Estimated by a model fitted to DFT

## Fd-3m LaNi2(110) on Pm-3m Ti3AlC(110)
surrogate r²SCAN+rVV10 results
ideal work of separation: 3.83 J/m^2

## IrO2(110) (P42/mnm) grown on TiB(210) (Pnma)
surrogate r²SCAN+rVV10 results
ideal work of separation: 4.72 J/m^2

## KPrTe2(0001) (R-3m) grown on PrBr3(10-10) (P63/m)
surrogate r²SCAN+rVV10 results
ideal work of separation: 0.35 J/m^2

## Pm-3m RuAl(111) on P42/nmc HfO2(001)
surrogate r²SCAN+rVV10 results
remark: this method failed a lab check: work of separation
ideal work of separation: 1.86 J/m^2

## Pd20Te7(11-20) (R-3) grown on ZrTe(11-20) (P-6m2)
surrogate r²SCAN+rVV10 results
ideal work of separation: 2.12 J/m^2

## Pt3Sn(111) on top of LaOCl(001)
surrogate r²SCAN+rVV10 results
remark: this method failed a lab check: a work of adhesion's change between two substrates
ideal work of separation: 0.46 J/m^2

## Na(110) (Im-3m) grown on Mg2Sn(111) (Fm-3m)
surrogate r²SCAN+rVV10 results
remark: this method failed a lab check: work of separation
ideal work of separation: 0.62 J/m^2

## R-3m LiPb(10-11) on Pnnm NiSb2(010)
surrogate r²SCAN+rVV10 results
ideal work of separation: 1.2 J/m^2

## Pbam Y4C5(110) on Pnma Pt3Ge2(100)
surrogate r²SCAN+rVV10 results
ideal work of separation: 2.94 J/m^2

## CuInSe2(101) (I-42d) grown on MgI2(0001) (P-3m1)
surrogate r²SCAN+rVV10 results
ideal work of separation: 0.16 J/m^2

## ScAl3(110) (Pm-3m) grown on AgCl(110) (Fm-3m)
surrogate r²SCAN+rVV10 results
remark: this method failed a lab check: work of separation
ideal work of separation: 1.99 J/m^2

## ZrSi2(010) (Cmcm) grown on VRh3(100) (Pm-3m)
surrogate r²SCAN+rVV10 results
ideal work of separation: 6.22 J/m^2

## P6/mmm YB2(11-20) on Fd-3m TiW(110) [bcc (110)]
surrogate r²SCAN+rVV10 results
ideal work of separation: 3.39 J/m^2

## CdSe(111)A (F-43m) grown on Na3P(10-10) (P63/mmc)
surrogate r²SCAN+rVV10 results
ideal work of separation: 0.76 J/m^2

## ScPt3(110) (Pm-3m) grown on Co2FeSi(110) (Fm-3m)
surrogate r²SCAN+rVV10 results
ideal work of separation: 4.57 J/m^2

## Co2Si(100) (Pnma) grown on Rb2PtCl6(100) (Fm-3m)
surrogate r²SCAN+rVV10 results
remark: this method failed a lab check: work of separation
ideal work of separation: 0.77 J/m^2

## Ti6O(0001) (P-31c) grown on NbO(100) (Pm-3m)
surrogate r²SCAN+rVV10 results
ideal work of separation: 4.24 J/m^2

## Pt(100) (Fm-3m) grown on ZnAl2O4(110) (Fd-3m)
surrogate r²SCAN+rVV10 results
remark: this method failed a lab check: work of separation
ideal work of separation: 1.57 J/m^2

## SrRuO3(010) (Pnma) grown on WN(10-12) (P-6m2)
surrogate r²SCAN+rVV10 results
ideal work of separation: 5.39 J/m^2

## Fd-3m YRh2(100) on Pnma BiCuS2(100)
surrogate r²SCAN+rVV10 results
remark: this method failed a lab check: work of separation
ideal work of separation: 2.33 J/m^2

## ScN(100) (Fm-3m) grown on Cu2HgSiS4(110) (Pmn21)
surrogate r²SCAN+rVV10 results
ideal work of separation: 0.54 J/m^2

## Im-3m W(110) on Fm-3m LaBi(100)
surrogate r²SCAN+rVV10 results
ideal work of separation: 2.23 J/m^2

## W(110) (Im-3m) grown on Ti2InN(10-10) (P63/mmc)
surrogate r²SCAN+rVV10 results
ideal work of separation: 2.48 J/m^2

## F-43m NiMnSb(111) on P4/nmm ZrSiS(001)
surrogate r²SCAN+rVV10 results
ideal work of separation: 1.51 J/m^2